# Properties predicted by machine learning for known or invented materials

[ML-r2SCAN meta-GGA] LaAgTeSe [R3̄m]: isotope-pure κph at room temperature, averaged over directions (BTE, r2SCAN) = 0.83 W/mK